Estimated by a model fitted to DFT

surrogate HSE06 gives interstitial C and H at an interstitial site side by side in monoclinic HfO2 a binding energy (positive if they attract) (C_i(+2) + H_i(+1) → C_i–H_i(+3)) of 0.29 eV.